Properties predicted by machine learning for materials that may not exist:

ML-DFT (r2SCAN) gives Ta₂O₅ (C2/m) (at 300 K) a lattice thermal conductivity κ_L of 10 W/(m K). ML-DFT (r2SCAN) predicts that a neutral N-site vacancy in Ba₂₁B₆N₂₀ (Pm) has a total magnetic moment difference (cell with one vacancy minus perfect cell) of 1.01 μ_B.